Neural-network predictions for real and hypothetical materials (not simulated directly):

## Ca2Pt3Ti4Ga (space group P-4m2)
ML-r2SCAN results
permittivity at 633 nm (ε1): -0.3